Estimated by a model fitted to DFT

{"formula": "orthorhombic Pd₃B(110) on a cubic ScPt(110) substrate", "xc": "ML-r²SCAN+rVV10", "W_sep [J m⁻²]": 3.14}
{"formula": "cubic Mo₃Si(100) on a tetragonal BaMoO₄(001) substrate", "xc": "ML-r²SCAN+rVV10", "remark": "this method failed a lab check: work of separation", "W_sep [J m⁻²]": 1.1}
{"formula": "orthorhombic Ir₂Si(010) on a cubic PdSb₂(110) substrate", "xc": "ML-r²SCAN+rVV10", "W_sep [J m⁻²]": 2.65}
{"formula": "Fm-3m ZrC(100) on Pm-3m VIr3(110)", "xc": "ML-r²SCAN+rVV10", "W_sep [J m⁻²]": 3.45}
{"formula": "hexagonal C(0001) on a hexagonal SrAg₅(112̄1) substrate", "xc": "ML-r²SCAN+rVV10", "W_sep [J m⁻²]": 0.48}
{"formula": "hexagonal LiPd(101̄0) on a trigonal SrZn₂P₂(0001) substrate", "xc": "ML-r²SCAN+rVV10", "remark": "this method failed a lab check: work of separation", "W_sep [J m⁻²]": 2.06}
{"formula": "CuPd(110) on B-ended TiB2(0001) (aluminium diboride structure)", "xc": "ML-r²SCAN+rVV10", "remark": "this method has passed no lab check, and failed one on pairs that react", "W_sep [J m⁻²]": 4.22}
{"formula": "cubic HoS(100) on a tetragonal TaO₂(110) substrate", "xc": "ML-r²SCAN+rVV10", "W_sep [J m⁻²]": 1.69}
{"formula": "P63mc CdSe(11-20) on Fm-3m Cs2PbCl6(100)", "xc": "ML-r²SCAN+rVV10", "W_sep [J m⁻²]": 0.22}
{"formula": "hexagonal Zn(0001) on a hexagonal TiB₂(101̄2) substrate", "xc": "ML-r²SCAN+rVV10", "W_sep [J m⁻²]": 2.64}
{"formula": "cubic CsBr(110) on an orthorhombic KAuO₂(010) substrate", "xc": "ML-r²SCAN+rVV10", "W_sep [J m⁻²]": 0.27}
{"formula": "tetragonal SrS₂(112) on a cubic NiO(100) substrate", "xc": "ML-r²SCAN+rVV10", "W_sep [J m⁻²]": 1.1}